Estimates from a network trained on simulations for materials that may not exist (not first-principles results)

ML-r²SCAN+rVV10 with HSE06 band edges predicts that cubic VN(100) deposited on tetragonal MgF2(100) (remark: this method failed a lab check) has a ΦBp of 7.44 eV.

ML-r²SCAN+rVV10 with HSE06 band edges gives hexagonal TaB2(0001) deposited on orthorhombic NaMgF3(101) (remark: this method failed a lab check) a ΦBp of 6.64 eV.

ML-r²SCAN+rVV10 with HSE06 band edges gives cubic Au(110) deposited on cubic ZnRh2O4(111) (remark: this method failed a lab check) a ΦBp of 1.22 eV.

ML-r²SCAN+rVV10 with HSE06 band edges gives tetragonal TiSb2(112) deposited on rhombohedral MgAl2Se4(0001) (remark: this method failed a lab check) a ΦBp of 1.11 eV.

ML-r²SCAN+rVV10 with HSE06 band edges predicts that Fm-3m Au(100) on Pnnm PtO2(010) (remark: this method failed a lab check) has a ΦBp of 1.10 eV.

ML-r²SCAN+rVV10 with HSE06 band edges predicts that cubic Ag(100) deposited on orthorhombic NaMgF3(001) (remark: this method failed a lab check) has a ΦBp of 6.39 eV.

ML-r²SCAN+rVV10 with HSE06 band edges gives cubic LaPd3(110) deposited on cubic CaF2(111) (remark: this method failed a lab check) a ΦBp of 6.75 eV.

ML-r²SCAN+rVV10 with HSE06 band edges predicts that rhombohedral NiS(02-21) deposited on cubic GaP(100) (remark: this method failed a lab check) has a ΦBp of 0.63 eV.

ML-r²SCAN+rVV10 with HSE06 band edges predicts that I4/mmm TiAl3(112) on F-43m CdTe(100) (remark: this method failed a lab check) has a ΦBp of 0.82 eV.

ML-r²SCAN+rVV10 with HSE06 band edges predicts that cubic PrPt2(100) deposited on cubic Dy2O3(110) (remark: this method failed a lab check; 4f levels left out) has a ΦBp of 4.00 eV.

ML-r²SCAN+rVV10 with HSE06 band edges predicts that cubic HoTe(100) deposited on cubic CaS(100) (remark: this method failed a lab check; 4f levels left out) has a ΦBp of 2.87 eV.

ML-r²SCAN+rVV10 with HSE06 band edges gives hexagonal Mg(10-11) deposited on rhombohedral Sb2Te3(0001) (remark: this method failed a lab check) a ΦBp of 0.47 eV.